Learned estimates of DFT results (not simulated directly):

Calculations on a film of B2 SmRh(110) on tetragonal Cu₂HgGeS₄(110) with ML-r²SCAN+rVV10 (remark: this method failed a lab check) yield a work of interfacial separation of 2.34 J m⁻².

With ML-r²SCAN+rVV10, we obtain for P21/c ZrO2(11-1) on F-43m InSb(110), fit 2 (remark: this method failed a lab check) a work of interfacial separation of 0.42 J m⁻².

Calculations on a film of cubic CuCl(110) on cubic In₂O₃(110) with ML-r²SCAN+rVV10 (remark: this method failed a lab check) yield a work of interfacial separation of 1.03 J m⁻².

Calculations on a film of orthorhombic Li₂PdO₂(001) on orthorhombic BaMgF₄(010) with ML-r²SCAN+rVV10 (remark: this method failed a lab check) yield a work of interfacial separation of 0.69 J m⁻².

Calculations on a film of tetragonal SrMoO₄(001) on CdO₂(001) (I4/mmm) with ML-r²SCAN+rVV10 (remark: this method failed a lab check) yield a work of interfacial separation of 0.59 J m⁻².

Calculations on a film of t-HfO₂(001) on orthorhombic Ba₂ZnBi₂(010) with ML-r²SCAN+rVV10 (remark: this method failed a lab check) yield a work of interfacial separation of 0.78 J m⁻².

With ML-r²SCAN+rVV10, we obtain for P6/mmm YSi2(10-10) on F-43m CdSe(110) (remark: this method failed a lab check) a work of interfacial separation of 0.59 J m⁻².

With ML-r²SCAN+rVV10, we obtain for Im-3m Li(110) on P63mc AlN(11-20), fit 2 (remark: this method failed a lab check) a work of interfacial separation of 1.48 J m⁻².

With ML-r²SCAN+rVV10, we obtain for a film of monoclinic SrBi₂O₄(100) on hexagonal CuI(0001)A (remark: this method failed a lab check) a work of interfacial separation of 0.36 J m⁻².

Calculations on a film of cubic CuBr(110) on orthorhombic ZnSiN₂(100) with ML-r²SCAN+rVV10 (remark: this method failed a lab check) yield a work of interfacial separation of 0.89 J m⁻².

Calculations on a film of hexagonal LaGa₂(10-11) on orthorhombic PtSi(101) with ML-r²SCAN+rVV10 (remark: this method failed a lab check) yield a work of interfacial separation of 2.47 J m⁻².

With ML-r²SCAN+rVV10, we obtain for F-43m BeSe(111)A on I4/mmm CsAuCl3(112) (remark: this method failed a lab check) a work of interfacial separation of 0.73 J m⁻².

With ML-r²SCAN+rVV10, we obtain for P-3m1 Ag2F(01-11) on Fm-3m CoSi2(111) (remark: this method failed a lab check) a work of interfacial separation of 2.17 J m⁻².

Calculations on a film of orthorhombic YFeO₃(001) on orthorhombic FeAl₃Si₂(001), fit 2 with ML-r²SCAN+rVV10 (remark: this method failed a lab check) yield a work of interfacial separation of 2.58 J m⁻².

With ML-r²SCAN+rVV10, we obtain for a film of orthorhombic RuSb₂(110) on hexagonal HfB₂(10-11) (remark: this method failed a lab check) a work of interfacial separation of 2.01 J m⁻².

With ML-r²SCAN+rVV10, we obtain for a film of cubic TiW(100) [bcc (100)] on cubic GaN(110) (remark: this method failed a lab check) a work of interfacial separation of 3.33 J m⁻².